- monoclinic CdCr₃CaSe₃I₄Br₃ [C2/c]: ML-r²SCAN+rVV10 hole mass 1.74 m_e
- SrY2Te4 [R-3m]: ML-r²SCAN+rVV10 hole mass 0.63 m_e
- tetragonal rubidium perrhenate (RbReO₄) [I4₁/a]: ML-r2SCAN hole mass 10.7 m_e
- orthorhombic Nb₃SH₄Cl₃ [Cmcm]: ML-r²SCAN+rVV10 hole mass 1.40 m_e